Rough figures, taken from calculations and perturbed at random

1. HfO2 in Pca21, extra H atom between lattice sites directly beside the H interstitial: approximate HSE06 binding energy of the pair in charge state 0 0.11 eV
2. 4H-SiC, O substituting for C adjacent to P substituting for C: approximate HSE06 binding energy at E_F = mid-gap -0.08 eV
3. alpha-Al2O3 in R-3c, nearest-neighbour configuration of a single Ge atom replacing Al and one Mg atom in place of a host Al atom: approximate HSE06 binding energy (positive if they attract) (Ge_Al(+1) + Mg_Al(0) → Ge_Al–Mg_Al(+1)) 0.04 eV